a-Sb–Te–Se (59 at.% Sb, 25 at.% Te and 16 at.% Se) | ML-r²SCAN+D3 (remark: a learned potential made the glass) | estimated electronic band gap ignoring tail states: 0.99 eV
amorphous aluminum silicon scandium oxide (Si/(Al+Si+Sc) = 0.27, Sc/(Al+Si+Sc) = 0.23) | ML-HSE (remark: a learned potential made the glass) | estimated band gap including tail states: 5.53 eV
amorphous aluminum silicon scandium oxide (Si/(Al+Si+Sc) = 0.23, Sc/(Al+Si+Sc) = 0.17) | ML-HSE (remark: a learned potential made the glass) | estimated band gap including tail states: 5.52 eV
a-Ge–As–Sb–Se (46 at.% Ge, 5 at.% As, 15 at.% Sb and 34 at.% Se) | ML-r²SCAN+D3 (remark: a learned potential made the glass) | estimated electronic band gap ignoring tail states: 1.19 eV